According to ML-r2SCAN+U, CaV4O9 (P4/n) has a mean linear thermal expansion at 300 K of 11.7 ppm/K.
According to ML-r²SCAN, GeCu2N2 (P4/nmm, #129) has a shear modulus of 50 GPa.
According to ML-r²SCAN, Ce2BeFe2H14 (P-4, #81) has a mean electron mass of 15.4 m_e.
According to ML-r2SCAN+rVV10, the (011) surface of Cd2V2O7 (Pnma) has an ionization energy of 7.54 eV.
At the ML-r²SCAN level, Ca4MgO5 (I4/m, #87) (remark: without LO-TO splitting) shows a top optical phonon of 486 cm-1.
According to ML-r2SCAN+U and HSE06, MgInCoO4 (P4122, #91) has a static permittivity of 9.2.
At the ML-r²SCAN level, KSb(SO4)2 (P21/c) shows a hole mass of 6.8 m_e.
According to ML-r2SCAN+rVV10 with HSE06 band edges, a selenium interstitial (Se_i) in LaY3Se6 (P21/m, #11) (in the growth that favours it most) (remark: further charges may be stable) has a formation energy with Fermi level in mid gap of 1.57 eV.